# Learned estimates of DFT results for possibly hypothetical materials

Within ML-r²SCAN, intermetallic TiNi₄Al₃ in P4/mmm is found to have a log moment slope with log volume of 3.81.
Within ML-r2SCAN+rVV10 with HSE06 band edges, Ia-3 Gd₂O₃(110) on a R-3c Ba₃W₂O₉(01-12) substrate (remark: 4f levels left out) is found to have a conduction offset (film less substrate) of 1.16 eV.